These calculated values have been blurred a little, so none is exact

compound & symmetry & system & method & (0/-1) acceptor level above the valence band [eV] \\
\hline
o-HfO₂ & #29 & Mg(Hf)-Y(Hf) & approximate HSE06 & 0.87 \\